Machine-learned estimates follow: all values approximate what the named method would give, and none is a calculation or measurement. Some random noise has been added.

Estimated defect-pair binding energy (all species neutral, positive for attraction) for interstitial Pd trapped at a monovacancy in Ge (Fd-3m) (ML-predicted HSE06): about 2.76 eV.
The interstitial binding energy (relative to the existing neutral cluster and a distant neutral interstitial, positive if bound) for the defect in Ge made by adding the Cl interstitial to the vacancy-dopant cluster Mg2V, according to ML-predicted HSE06, is about 3.3 eV.
We report the ML-predicted HSE06 defect-pair binding energy for C occupying one Si site directly beside an interstitial Cl atom in Si (remark: all defects neutral) as 0.0 eV.
In the ML-predicted HSE06 description of the first-neighbour pair formed by Te at a site normally held by Si and S at a site normally held by Si in silicon, the binding energy (energy released when two neutral defects form a neutral pair) is 2.3 eV.
ML-predicted HSE06 | the first-neighbour pair formed by Br at a site normally held by Ge and substitutional Ca on the Ge site in SiGe (F-43m) (remark: all defects neutral) | pair binding energy | 2.0 eV
